triclinic Nb2ThCs3Cl3O19 in P-1, No. 2 was studied in ML-DFT-r2SCAN (remark: without LO-TO splitting), where its top optical phonon equals 1145 cm⁻¹.
rhombohedral Ca2NBr in R-3m, No. 166 was studied in ML-DFT-r2SCAN (remark: without LO-TO splitting), where its top optical phonon equals 440 cm⁻¹.
tetragonal InKCl4 in I41/a, No. 88 was studied in ML-r²SCAN+rVV10 (remark: without LO-TO splitting), where its top optical phonon equals 316 cm⁻¹.
Within ML-DFT-r2SCAN, Ge3In in Pm-3n (remark: without LO-TO splitting) is found to have a top optical phonon of 223 cm⁻¹.
Within ML-DFT-r2SCAN, monoclinic In2Ag2SeS3 in C2, No. 5 (remark: without LO-TO splitting) is found to have a top optical phonon of 318 cm⁻¹.
orthorhombic Cd2HgS3 in Fdd2, No. 43 was studied in ML-DFT-r2SCAN (remark: without LO-TO splitting), where its top optical phonon equals 299 cm⁻¹.
Within ML-DFT-r2SCAN, tetragonal Bi3O2S2I in P4mm, No. 99 (remark: without LO-TO splitting) is found to have a top optical phonon of 449 cm⁻¹.
Within ML-r²SCAN+U, monoclinic VNiF5 in C2/c, No. 15 (remark: without LO-TO splitting) is found to have a top optical phonon of 631 cm⁻¹.